Predictions of a model fitted to DFT for known or invented materials.

Ge₁₃H₁₄Ga₂CoAs₂ in P1̄ by ML-r²SCAN+rVV10 and HSE06 => high-frequency dielectric constant 7.78